Estimated by a model fitted to DFT

Crystal & Method & Remark & Result \\
\hline
P-3m1 Pr2O2Se(0001) on Fm-3m GeTe(111) & ML-predicted r²SCAN+rVV10 & - & work per unit area to separate the interface into two free surfaces 0.68 J m-2 \\
film of FeNi3(111) (Pm-3m) on MgCl2(0001) (P-3m1) & ML-predicted r²SCAN+rVV10 & this method failed a lab check: work of separation & work per unit area to separate the interface into two free surfaces 0.29 J m-2 \\
film of Ge2Sb2Te5(0001) (P-3m1) on Ba2Bi2O5(10-1) (P21/c) & ML-predicted r²SCAN+rVV10 & - & work per unit area to separate the interface into two free surfaces 0.3 J m-2 \\
film of CaCd2P2(10-11) (P-3m1) on OsSb2(010) (Pnnm) & ML-predicted r²SCAN+rVV10 & - & work per unit area to separate the interface into two free surfaces 0.67 J m-2 \\
RhSi(001) (FeSi type) with a Nb(110) overlayer & ML-predicted r²SCAN+rVV10 & this method has passed no lab check, and failed one on pairs that react & reversible work per unit area to separate the interface into two free surfaces 3.86 J m-2 \\
film of Y2BiO2(101) (I4/mmm) on TlInS2(0001) (P63/mmc) & ML-predicted r²SCAN+rVV10 & this method failed a lab check: work of separation & work per unit area to separate the interface into two free surfaces 1 J m-2 \\
Pm-3m TlCl(100) on R-3c LaAlO3(01-12) & ML-predicted r²SCAN+rVV10 & - & work per unit area to separate the interface into two free surfaces 1.08 J m-2 \\
film of Tm(10-11) (P63/mmc) on PdGe(111) (Pnma) & ML-predicted r²SCAN+rVV10 & - & work per unit area to separate the interface into two free surfaces 3.65 J m-2 \\
film of Mo2N(001) (I41/amd) on MgF2(100) (P42/mnm) & ML-predicted r²SCAN+rVV10 & this method failed a lab check: work of separation & work per unit area to separate the interface into two free surfaces 0.94 J m-2 \\
film of VB2(10-12) (P6/mmm) on TaN(11-20) (P-6m2) & ML-predicted r²SCAN+rVV10 & - & work per unit area to separate the interface into two free surfaces 3.84 J m-2 \\
film of NbPd3(001) (I4/mmm) on ZrAl3(101) (I4/mmm) & ML-predicted r²SCAN+rVV10 & - & work per unit area to separate the interface into two free surfaces 4 J m-2 \\
ZrN(110) (rock salt type) with a Ca(111) overlayer & ML-predicted r²SCAN+rVV10 & this method has passed no lab check, and failed one on pairs that react & reversible work per unit area to separate the interface into two free surfaces 2.45 J m-2 \\